Rough figures, taken from calculations and perturbed at random

Within approximate HSE06, Zr on Si's site next to a vacancy of O in α-quartz SiO2 (remark: Zr_Si–v_O(+2) may not be converged) is found to have a +2/0 level below the conduction band minimum of 4.58 eV. Co-site Ge with an adjacent Co vacancy in CoSi2 (Fm-3m) (fluorite-type) was studied in approximate r2SCAN (remark: In r2SCAN the search met a form with two or more host atoms on other elements' sites, 1.7 eV under the path's top), where its diffusion barrier (in all three dimensions) equals 2.97 eV. The Sc_Si-Ti_Si pair in 4H-SiC was studied in approximate HSE06, where its reaction energy gain for Sc_Si(0) + Ti_Si(0) → Sc_Si–Ti_Si(0) equals 0.05 eV. Interstitial Ni atoms carrying total charge 0 in Si (diamond-cubic) was studied in approximate r2SCAN, where its long-range migration barrier (in all three dimensions) equals 0.4 eV. In at a Hf site paired with La on the Hf site in monoclinic HfO2 was studied in approximate HSE06 (remark: the host may rearrange around In_Hf–La_Hf(0)), where its association energy for In_Hf(0) + La_Hf(0) → In_Hf–La_Hf(0) equals 1.45 eV. Within approximate r2SCAN, diffusing Sn interstitials [+2] in SiGe, ordered as zinc blende (the real alloy is random) (remark: In r2SCAN, at the highest saddle, a mostly empty level lies below the host's valence edge, so the defect may not quite hold this charge there; At the highest saddle the closed shell isn't the lowest electronic state) is found to have an activation energy for migration (in all three dimensions) of 1.97 eV. The P-on-Si substitution adjacent to Si occupying one Hf site in hafnon (HfSiO4) was studied in approximate HSE06, where its position of the 0/-1 level above the VBM equals 4.96 eV. Within approximate HSE06, N substituting for O paired with Sr on the La site in rhombohedral LaAlO3 is found to have a transition level below conduction band (-1/-2) of 3.26 eV. Within approximate HSE06, the V_O-V_Ti pair in tetragonal SrTiO3 (I4/mcm) (remark: sensitive to the host's soft mode; the perfect host can distort, which the reference lacks; the host may rearrange around v_O–v_Ti(+2); a lower state of v_O–v_Ti(+2) may be missing; the host may rearrange around v_Ti(0); v_Ti can rearrange into a lower defect) is found to have a binding energy of the +2 complex of 0.67 eV. The Cl_O-Fe_Ga pair in β-Ga2O3 was studied in approximate HSE06, where its +1/0 thermodynamic level (from VBM) equals 3.27 eV. Within approximate r2SCAN, Ca atom at an interstitial site carrying total charge +2 in ZnO (P63mc) (wurtzite) (remark: In r2SCAN a form with the displaced host atom further from the guest, or the host further rearranged, lies up to 0.3 eV below the lowest compact form) is found to have an activation energy for migration (within the (0 0 1) plane) of 0.05 eV. Within approximate r2SCAN, Al interstitial carrying total charge +3 in TiO2 (anatase) is found to have a hopping barrier for long-range diffusion (in all three dimensions) of 0.98 eV. Beryllium substituting for aluminum paired with a Li_Al substitution in wurtzite AlN was studied in approximate HSE06, where its transition level above valence band (+1/0) equals 0.72 eV. The Si_Sc-V_Sc pair in cubic Sc2O3 (Ia-3) was studied in approximate HSE06, where its defect-pair binding energy for Si_Sc(-1) + v_Sc(-3) → Si_Sc–v_Sc(-4) equals -0.27 eV. Within approximate HSE06, the nearest-neighbour pair of the Si-on-La substitution and a single Si atom replacing La in hexagonal La2O3 (P-3m1) is found to have an association energy for Si_La(+1) + Si_La(+1) → Si_La–Si_La(+2) of -0.02 eV. Within approximate HSE06, substitutional Cl on the S site immediately neighbouring substitutional Se on the S site in 2H-MoS2 (P63/mmc) (remark: Cl_S–Se_S(0) has its parts in two layers) is found to have a binding energy, neutral complex from neutral partners of 0.24 eV. Within approximate HSE06, O vacancy in monoclinic ZrO2 (P21/c) is found to have a location of ε(+1/0) above the valence band edge of 3.76 eV. Within approximate HSE06, an Al_Ge substitution next to P substituting for Ge in germanium is found to have a binding energy (positive if they attract) (between neutral defects) of 0.96 eV. Within approximate r2SCAN, vacancy-mediated Ca_Al (V_Al partner) [-4] in Al2O3 (C2/m) (θ-phase) (remark: r2SCAN's barrier changed by +0.33 eV from the smaller supercell to the larger, so it may not be converged in the cell's size) is found to have a migration barrier (along [0 1 0]) of 2.95 eV. Cl substituting for S paired with a V_W vacancy in bulk 2H-WS2 was studied in approximate HSE06, where its binding energy of the neutral pair equals 2.75 eV. The Li_Zn-Si_Ga complex in crystalline InGaZnO4, with Ga and Zn ordered in rows was studied in approximate HSE06, where its binding energy for Li_Zn(-1) + Si_Ga(+1) → Li_Zn–Si_Ga(0) equals -0.54 eV. A single H interstitial as a nearest neighbour of the Mg_Hf substitutional defect in HfZrO4 (Pc) (an ordered alloy) was studied in approximate HSE06 (remark: the host may rearrange around Mg_Hf(0)), where its binding energy in the neutral charge state equals 4.98 eV. Zn_In bound to a nearest-neighbour In vacancy with charge -4 in In2O3 (bixbyite) was studied in approximate HSE06 (remark: The guest and the vacancy have formal charges of one sign, so they may repel, and be kept together only by the definition), where its activation energy for migration (in all three dimensions) equals 1.73 eV. A vacancy of Cd next to interstitial H in zinc-blende CdTe (F-43m) was studied in approximate HSE06, where its binding energy of the pair in charge state -1 equals 1.34 eV.